Approximate values from a learned model for real and hypothetical materials:

Formula & Symmetry & Case & Method & Remark & Result \\
\hline
ML WSSe (Se side down) supported on Cu3Au(111) & - & - & ML-r2SCAN+rVV10 with HSE06 band edges & this method failed a lab check & electron barrier 0.91 eV \\
film of a-Si0.6Zr0.4O1.71N0.19 on InGaSb2 & - & - & ML-r2SCAN with hybrid band edges & a learned potential made the glass; this method failed a lab check & electron barrier 3.26 eV \\
amorphous Ti17.7La12.8Te5O64.5 & - & - & ML-r2SCAN with HSE06's shift & a learned potential made the glass; this method failed a lab check & estimated Tauc gap 4.03 eV \\
tetragonal Bi5SbTe4 & I4/m, tetragonal & (001) surface plane & ML-r2SCAN+rVV10 & - & surface energy 0.31 J/m2 \\
Ca2SiO4 & Cmc21 & - & ML-r2SCAN & without LO-TO splitting & highest zone-center phonon frequency 851 cm-1 \\
triclinic Ba4AuSn11O16 & P1, triclinic & - & ML-r2SCAN & - & shear modulus 16.7 GPa \\
Zr2Ga/diamond(001) stack & - & - & ML-r2SCAN & - & interface energy 2.99 J/m² \\
tetragonal ThCr4Al8 & I4/mmm, tetragonal & - & ML-r2SCAN & - & estimated band gap 0.00 eV \\
amorphous Zn25.7Ga9.6Sn8.3O56.5 & - & - & ML-r2SCAN+rVV10 & a learned potential made the glass & Young's modulus 106 GPa \\
cubic Li3MnSO6 & P213, cubic & neutral Li vacancy, Li-rich & ML-r2SCAN & - & formation energy 4.02 eV \\
orthorhombic Mg6Sc3Cd2Sn7 & Imm2, orthorhombic & - & ML-r2SCAN & - & shear modulus 24.1 GPa \\
MoP(10-10) (P-6m2)/Tl2BeF4(001) (Pnma) Schottky contact & - & - & ML-r2SCAN+rVV10 with HSE06 band edges & this method failed a lab check & electron barrier 2.97 eV \\
Zn0.375Mg0.625S/ZnS0.3125Se0.6875 on GaAs(110) & - & - & ML-HSE06 + SOC & this method failed a lab check & electron barrier from the first layer into the second -0.37 eV \\
amorphous B46Si38P16 oxide & - & - & ML-r2SCAN with HSE06's shift & a learned potential made the glass; this method failed a lab check & estimated Tauc gap 7.90 eV \\
hexagonal La3Ni13B2 & P6/mmm, hexagonal & neutral B vacancy, B-rich & ML-r2SCAN & - & formation energy 1.61 eV \\
rhombohedral NaMgF3 & R-3, rhombohedral & - & ML-r2SCAN & - & hole mass 15.6 m_e \\